NiSiO3 (R-3) | ML-HSE06, on the structure from r²SCAN+U | high-frequency dielectric constant ε_∞: 3.66
CaNb2O21As6 (C2/m) | ML-HSE06 | high-frequency dielectric constant ε_∞: 3.24